Estimates, from a fitted model

# ML-estimated hardness [gigapascals]; ML-estimated average volume per atom [Å^3]; ML-estimated Debye temperature [K]; ML-estimated formation enthalpy [eV/atom]
LuRh6Ga0.3Ge5.7 is 8.7 15.44 360 -0.67
Nb3S4 is 5.9 18.96 350 -1.23
Pt2.599Ir0.012Fe0.4Ni0.962Cu0.027 is 2.88 13.87 280 -0.14
Zr2.05Ni2Sn0.95 is 10.5 17.05 360 -0.64
Ta0.81W0.19C is 16.1 10.80 580 -0.62
PtNbSe5 is 2.06 22.1 200 -0.59
HgO0.01Te0.99 is 0.307 33.4 140 -0.16
CuYEuS3 is 2.35 21.6 280 -1.95
Rh3Ca is 2.67 16.54 310 -0.27
BaC6ON8 is 3.96 13.66 300 -0.13
GdTa4C4 is 13.8 13.16 430 -0.66
Nb3Al4 is 9.0 16.47 490 -0.40
Ta0.88V0.12N is 26.6 10.70 520 -1.19
Ta0.98Re0.02 is 1.56 18.04 260 -0.04
Fe0.6SbPd0.4 is 4.71 18.61 280 -0.23
SnGeS is 1.35 23.0 240 -0.29
Co0.6Ru0.4Si is 9.9 11.90 540 -0.52
Zr0.42Ta0.58B2 is 22.1 9.29 740 -0.85
Ti0.2Hf0.8B2 is 22.3 9.64 760 -1.09
AlTl4Hf3 is 2.24 21.9 190 -0.13
Mo2HfAl0.97Sn0.03Si2 is 10.4 15.27 460 -0.60
Sn4B is 2.24 22.8 220 0.00
V1.85Hf0.15B3 is 24.6 8.61 950 -0.77
Ta2CN is 17.7 10.71 500 -0.94
Ti0.12Al0.88N is 18.0 10.62 870 -1.64
cubic Mn2.02Al0.5424V1.076Si0.3616 (space group Fm-3m) is 8.7 12.68 530 -0.37
Na1.99Cu0.01Se3 is 0.96 25.6 200 -0.77
Au3Sr is 2.22 21.8 170 -0.50
orthorhombic CrSiRu (space group Pnma) is 8.8 12.86 510 -0.44
cubic MoZrHfC3 (space group Fm-3m) is 22.0 11.84 620 -0.78
VNbZrHfP is 8.6 17.31 340 -0.75
HfNbCrTiVPd5 is 4.93 15.54 280 -0.42